Q: What does ML-hybrid DFT (HSE06) give for F replacing O in rhombohedral CaSi(AlO3)2 [R-3, no. 148] (remark: further charges may be stable)?
A: The transition level above valence band (0/-1) is 6.71 eV.

Q: What does ML-r2SCAN+rVV10 give for non-crystalline Ca-B-O (cation ratio Ca:B = 87:13) (remark: a learned potential made the glass)?
A: The Young's modulus is 68 GPa.

Q: What does ML-hybrid DFT (HSE06) give for SiS glass (atomic ratio Si:S = 33:67) (remark: a learned potential made the glass)?
A: The predicted gap without tail states is 3.84 eV.

Q: What does ML-DFT (r2SCAN) give for rhombohedral Zn3Ga2Se6 [R3, no. 146]?
A: The predicted band gap is 1.69 eV.

Task: estimate the ML-r2SCAN+rVV10 result for the (01-14) surface of AlSn3Sb3 [P3m1].
Answer: work function 4.46 eV

Task: estimate the ML-r2SCAN+rVV10 result for the rhodium silicide (100) [P2_13]/calcium hydride bromide (001) [P4/nmm] interface (remark: this method failed a lab check).
Answer: work of separation 0.34 J/m²

Task: estimate the ML-hybrid DFT (HSE06) result for trigonal BaSrSiO4 [P3, no. 143].
Answer: predicted band gap 6.13 eV

Q: What does ML-DFT (r2SCAN) give for monoclinic NiGa3TeSe4 [P2_1, no. 4]?
A: The formation energy is -0.54 eV/atom.

Q: What does ML-r2SCAN+rVV10 on a learned potential's paths give for Rb vacancy diffusion in tetragonal RbBaBi [P4/nmm, no. 129] (path: the easiest)?
A: The migration barrier is 0.38 eV.

Q: What does ML-r2SCAN+rVV10 give for a dilute S dopant in orthorhombic Sb [Cmce, no. 64]?
A: The heat of solution from its element is 0.07 eV.

Q: What does ML-r2SCAN with hybrid band edges give for the 4H-SiC–Be0.8Ti0.2O1.03N0.11 interface (remark: a learned potential made the glass; this method failed a lab check)?
A: The electron barrier is 0.31 eV.

Q: What does ML-hybrid DFT (HSE06) give for N on S's site in AgInSeS [Cc] (remark: further charges may be stable)?
A: The transition level above valence band (0/-1) is 0.46 eV.

Q: What does ML-DFT (r2SCAN) give for monoclinic Ba3CaGeN4 [Cm, no. 8]?
A: The hole mass is 2.06 m_e.

Q: What does ML-r2SCAN+rVV10 give for the (013) surface of Y6GeS4 [Cmcm]?
A: The work function is 3.10 eV.

Q: What does ML-DFT (r2SCAN) give for monoclinic InGa2SmO6 [P2_1/m, no. 11]?
A: The electronic permittivity is 4.26.

Task: estimate the ML-DFT (r2SCAN) result for Si23.6Ti7.8Al2.4O66.3 glass (remark: a learned potential made the glass).
Answer: formation energy -2.96 eV/atom

Q: What does ML-DFT (r2SCAN) give for Sn2As2O7 [C2]?
A: The predicted band gap is 2.88 eV.

Q: What does ML-r2SCAN+rVV10 with HSE06 band edges give for the rhodium(100)/single-layer tungsten disulfide junction (remark: this method failed a lab check)?
A: The electron barrier is 0.96 eV.

Task: estimate the ML-DFT (r2SCAN) result for a (111)-oriented surface of cubic Zr6SnTe [Pm-3, no. 200].
Answer: work function 3.44 eV

Q: What does an ML model of a dielectric-dependent hybrid with spin–orbit coupling give for β-Al1.5In0.5O3/β-Al1.25In0.25Ga0.5O3 on β-Lu2O3(001) (remark: this method failed a lab check)?
A: The hole barrier from the first layer into the second is -0.10 eV.

Task: estimate the ML-r2SCAN+rVV10 result for triclinic C13H12N4O7 [P-1, no. 2].
Answer: mean electron effective mass 8.6 m_e

Q: What does ML-DFT (r2SCAN) give for the neutral Cd vacancy in trigonal Cd3O(OH)4 [P-3m1, no. 164] (Cd-rich)?
A: The formation energy is 4.35 eV.

Task: estimate the ML-DFT (r2SCAN) result for trigonal Lu3TaP2N8 [P-3m1, no. 164].
Answer: hole mass 0.97 m_e

Q: What does ML-DFT (r2SCAN) give for a tantalum trialuminide contact to aluminum antimonide (001)?
A: The interface energy is 1.39 J/m².